These calculated values have been blurred a little, so none is exact

Compound; Symmetry; Case; Method; Result
hexagonal GaN; -; In_Ga-P_N pair; approximate HSE06; transition level above valence band (+1/0) 0.08 eV
α-Al2O3; R-3c; Mg occupying one Al site with Ge on the Al sublattice as its nearest neighbour; approximate HSE06; binding energy of the +1 complex 0.3 eV